Estimates for ideal, clean interfaces

ML-r²SCAN+rVV10 predicts that a film of Pm-3m VRh3(111) on Pm-3m Sc3InN(111) has a work of separation of 4.29 J m⁻². ML-r²SCAN+rVV10 predicts that a film of Pnma palladium monosilicide (111) on Pm-3m AuZn(100) has a work of separation of 2.42 J m⁻². ML-r²SCAN+rVV10 gives a film of P4/mmm BaNb4O6(100) on I41/amd yttrium disilicide (001) a work of separation of 2.19 J m⁻². ML-r²SCAN+rVV10 predicts that a film of P6/mmm titanium diboride (0001) on P-3m1 zirconium ditelluride (0001) has a work of separation of 2.1 J m⁻². ML-r²SCAN+rVV10 gives a film of Cmc21 tungsten diphosphide (010) on I4/mmm molybdenum disilicide (101) a work of separation of 2.15 J m⁻². ML-r²SCAN+rVV10 predicts that P42/mnm TaO2(101) on Pm-3m NbIr3(110) has a work of separation of 3.64 J m⁻². ML-r²SCAN+rVV10 predicts that a film of Pm-3m YAg(110) on R-3m calcium cyanamide (01-12) (remark: this method failed a lab check: work of separation) has a work of separation of 0.91 J m⁻². ML-r²SCAN+rVV10 predicts that a film of P-6m2 niobium nitride (10-11) on P42/mnm tin dioxide (101) (remark: this method failed a lab check: work of separation) has a work of separation of 4.11 J m⁻². ML-r²SCAN+rVV10 predicts that a film of I41md niobium arsenide (001) on I-42m V3S(110) has a work of separation of 4.06 J m⁻². ML-r²SCAN+rVV10 predicts that I4/mmm TaNi2(001) on P-6m2 WN(10-12) has a work of separation of 4.78 J m⁻². ML-r²SCAN+rVV10 gives a film of Fm-3m gold(100) on Fm-3m potassium chloride (110) (remark: this method failed a lab check: work of separation) a work of separation of 0.43 J m⁻². ML-r²SCAN+rVV10 gives a film of Cmcm titanium disilicide (001) on Cmc21 molybdenum diphosphide (010) a work of separation of 1.77 J m⁻². ML-r²SCAN+rVV10 predicts that a film of I4/mmm zirconium dihydride (101) on I-42d silver aluminum selenide (103) (remark: this method failed a lab check: work of separation) has a work of separation of 1.36 J m⁻². ML-r²SCAN+rVV10 gives a film of P-3m1 Hf2N2S(0001) on Pbcn MgTe2O5(010) a work of separation of 1.34 J m⁻². ML-r²SCAN+rVV10 gives a film of P213 rhodium silicide (100) on I-42m V3S(100) a work of separation of 3.25 J m⁻². ML-r²SCAN+rVV10 gives Pnma NaMgF3(010) on I4/mcm AgAuF4(100) a work of separation of 0.67 J m⁻². ML-r²SCAN+rVV10 predicts that a film of Cmce gallium(100) on P63mc cadmium selenide (0001)A (remark: this method failed a lab check: work of separation) has a work of separation of 0.81 J m⁻². ML-r²SCAN+rVV10 predicts that a film of P-62m Pd2Ge(10-10) on P4/mmm CoPt(001) has a work of separation of 3.76 J m⁻². ML-r²SCAN+rVV10 gives Fd-3m SrPd2(100) on I-42d ZnGeP2(110) (remark: this method failed a lab check: work of separation) a work of separation of 2 J m⁻². ML-r²SCAN+rVV10 gives beryllium(0001) deposited on Pd-terminated PdCoO2(0001) (remark: this method has passed no lab check, and failed one on pairs that react) a work of separation of 5.49 J m⁻². ML-r²SCAN+rVV10 predicts that a film of P21/c Pt5Se4(001) on P42/mnm ruthenium dioxide (110) has a work of separation of 0.96 J m⁻². ML-r²SCAN+rVV10 predicts that Pnma NiSi(011) on P63/mmc La(0001) has a work of separation of 3.24 J m⁻². ML-r²SCAN+rVV10 predicts that a film of Im-3m niobium(100) on Pnma trinickel boride (001) has a work of separation of 5.19 J m⁻². ML-r²SCAN+rVV10 gives a film of Im-3 iridium triarsenide (100) on P63/mmc molybdenum diselenide (0001) a work of separation of 0.31 J m⁻².